ML-r²SCAN predicts that hexagonal AlInCuZr (P-6m2) has a minimum unscreened plasma energy over polarizations of 3.38 eV.
ML-r²SCAN predicts that orthorhombic AuCu2Sr (Cmcm) has a minimum unscreened plasma energy over polarizations of 3.23 eV.